Estimated by a model fitted to DFT

ML-estimated r2SCAN+rVV10 run on Im-3m W(110) on P4/nmm PrOBr(001) (remark: this method failed a lab check: work of separation) finished: work of separation = 0.52 J/m²
ML-estimated r2SCAN+rVV10 run on Im-3m Fe(100) on P63/mmc SrAgP(10-10) (remark: this method failed a lab check: work of separation) finished: work of separation = 1.96 J/m²
ML-estimated r2SCAN+rVV10 run on rhombohedral PdCoO2(0001) with a tetragonal MoO2(001) overlayer finished: work of separation = 2.81 J/m²
ML-estimated r2SCAN+rVV10 run on cubic PbS(110) with a tetragonal ZnAl2Te4(100) overlayer finished: work of separation = 0.3 J/m²
ML-estimated r2SCAN+rVV10 run on hexagonal Ti(0001) with a monoclinic Ni3Sn4(100) overlayer finished: work of separation = 4.02 J/m²
ML-estimated r2SCAN+rVV10 run on orthorhombic CaAg(010) with a cubic HfW2(111) overlayer finished: work of separation = 2.56 J/m²
ML-estimated r2SCAN+rVV10 run on cubic ZrRu(110) with a hexagonal Tb(0001) overlayer finished: work of separation = 3.34 J/m²
ML-estimated r2SCAN+rVV10 run on hexagonal WN(0001) with a cubic ZrB12(111) overlayer finished: work of separation = 6.84 J/m²
ML-estimated r2SCAN+rVV10 run on cubic YZn(111) with a cubic Rh(100) overlayer finished: work of separation = 4.37 J/m²
ML-estimated r2SCAN+rVV10 run on I4/mmm WSi2(110) on Immm Na2PtO2(001) (remark: this method failed a lab check: work of separation) finished: work of separation = 0.87 J/m²
ML-estimated r2SCAN+rVV10 run on cubic TmAu(110) with a cubic SrMg(110) overlayer finished: work of separation = 1.57 J/m²
ML-estimated r2SCAN+rVV10 run on Pm-3m YAg(110) on P21/c As2Se3(010) (remark: this method failed a lab check: work of separation) finished: work of separation = 2.3 J/m²
ML-estimated r2SCAN+rVV10 run on hexagonal HfB2(10-11) with a cubic Rh2P(110) overlayer finished: work of separation = 3.43 J/m²
ML-estimated r2SCAN+rVV10 run on rhombohedral GaGeTe(0001) with a trigonal Mg3Sb2(10-11) overlayer finished: work of separation = 0.25 J/m²
ML-estimated r2SCAN+rVV10 run on orthorhombic RuAl2(001) with a cubic GaAs(110) overlayer finished: work of separation = 1.65 J/m²
ML-estimated r2SCAN+rVV10 run on hexagonal WN(0001) with an orthorhombic Cu2SnTe3(101) overlayer finished: work of separation = 2.45 J/m²